Surrogate-model predictions for possibly hypothetical materials (not first-principles results):

* trigonal Zn9Si2Ge9B4Pd3 [P3m1, trigonal]: ML-r2SCAN D(EF) 0.18 per eV per atom
* Sc2Se3(001)/Ca3GeO(011) interface: ML-r2SCAN+rVV10 interfacial dipole energy 1.9 eV